Output of a DFT surrogate for real and hypothetical materials (not first-principles results)

With ML-r2SCAN+U and HSE06, we obtain for FeAl2(VO4)3 (space group #5) a static ε_r of 7. Calculations on InP(110) covered by ScRe2 with ML-r2SCAN yield an interface energy per unit area of 0.0 J m-2.